ML-DFT (r2SCAN) gives the AgCrSe₂ (101̄1) surface (P6₃/mmc) an adsorption energy of F by r2SCAN of -0.5 eV.
an ML model of the study of adsorption in HSE06 (starting from r²SCAN's structures) predicts that the (010) surface of Ba2Pd2Cd (Cmmm) has an adsorption energy of OH by HSE06 of -1.4 eV.
ML-RPBE gives the BaPtSi₂P (118) surface (I4mm) an adsorption energy of O by RPBE of -1.4 eV.
ML-RPBE predicts that the La₂SiBi (010) surface (Cmcm) has an adsorption energy of N by RPBE of -0.7 eV.
an ML model of the study of adsorption in HSE06+D4 (starting from r²SCAN's structures) gives the MnSbSe (011̄1) surface (P3̄m1) an adsorption energy of O by HSE06+D4 of 0.7 eV.
ML-RPBE gives the AcPd₃Bi₂ (201) surface (C2/m) an adsorption energy of O by RPBE of -0.5 eV.
ML-RPBE predicts that the Y₈O₂N₃ (011̄2) surface (R3̄m) has an adsorption energy of O by RPBE of -3.4 eV.
an ML model of the study of adsorption in HSE06+D4 (starting from r²SCAN's structures) predicts that the LaMn₃C (011̄8) surface (R3̄m) has an adsorption energy of H by HSE06+D4 of -0.9 eV.
ML-RPBE predicts that the BaPdIn₂Sn (112) surface (I4mm) has an adsorption energy of H by RPBE of 0.0 eV.
an ML model of the study of adsorption in HSE06+D4 (starting from r²SCAN's structures) predicts that the (100) surface of Mg2Mn3O8 (C2/m) has an adsorption energy of H by HSE06+D4 of -0.4 eV.
an ML model of the study of adsorption in HSE06 (starting from r²SCAN's structures) predicts that the (001) surface of RuW3S8 (Immm) has an adsorption energy of H by HSE06 of 0.9 eV.
ML-RPBE predicts that the Mg₂IrZn (131) surface (Cmcm) has an adsorption energy of H by RPBE of -0.5 eV.